aluminum niobium oxide (AlNbO4) (R3m) | ML-r²SCAN | Poisson ratio (ν) 0.363
Na3MoF6 (P21/c) | ML-r²SCAN+U | Poisson ratio (ν) 0.303
terbium nickel silicide (TbNi2Si2) (I4/mmm) | ML-r²SCAN | Poisson ratio (ν) 0.277
Zr-Mn-Sn compound ZrMnSn2 (Pbam) | ML-r²SCAN | Poisson ratio (ν) 0.229
BaPt3Ti5 (Cmcm) | ML-r²SCAN | Poisson ratio (ν) 0.320
Nb6NiOs (Pm-3) | ML-r²SCAN | Poisson ratio (ν) 0.318
lead iron yttrium sulfide (Pb3Fe3YS8) (R-3m) | ML-r²SCAN+rVV10 | Poisson ratio (ν) 0.309
barium platinum iron silicide (Ba2Pt3FeSi4) (P-4m2) | ML-r²SCAN | Poisson ratio (ν) 0.300
Y-Mg-Zn-Rh compound Y3Mg8Zn3Rh5 (P-62m) | ML-r²SCAN | Poisson ratio (ν) 0.342
VZn7Ge6Ru9 (I-42m) | ML-r²SCAN | Poisson ratio (ν) 0.320
Ta6Ru5Al (Immm) | ML-r²SCAN | Poisson ratio (ν) 0.347
La-Al compound La2Al (P-62m) | ML-r²SCAN | Poisson ratio (ν) 0.303
Ba2Sr2Nb3Bi3O17 (P-1) | ML-r²SCAN | Poisson ratio (ν) 0.277
lanthanum gold fluoride (La2AuF4) (Cmce) | ML-r²SCAN | Poisson ratio (ν) 0.346
CaAuGaO4 (R-3c) | ML-r²SCAN | Poisson ratio (ν) 0.368
Nb-Ga-Cu compound Nb3Ga4Cu2 (Cm) | ML-r²SCAN | Poisson ratio (ν) 0.270
Ca11Ga2Si4Pt7 (R-3m) | ML-r²SCAN | Poisson ratio (ν) 0.283
CaIr2O6 (P321) | ML-r²SCAN | Poisson ratio (ν) 0.307
Sc8CSe4 (R-3m) | ML-r²SCAN | Poisson ratio (ν) 0.253
yttrium palladium antimonide (Y3PdSb2) (Immm) | ML-r²SCAN+rVV10 | Poisson ratio (ν) 0.294
Ca3Ag4In7 (C2/m) | ML-r²SCAN | Poisson ratio (ν) 0.329
Li4MoO5 (C2/c) | ML-r²SCAN+U | Poisson ratio (ν) 0.233
In2(CuCl4)Cl (Cm) | ML-r²SCAN+rVV10 | Poisson ratio (ν) 0.296
Cr2Ge4O11 (P-1) | ML-r²SCAN+U | Poisson ratio (ν) 0.280